# Surrogate-model predictions (not simulated directly)

La5Sn6Ge4Bi3As2 (space group #29) by ML-r2SCAN+rVV10 -> reflectance (450 nm) 53.4 %
Y5TaN6 (space group #12) by ML-r²SCAN -> reflectance (450 nm) 18.8 %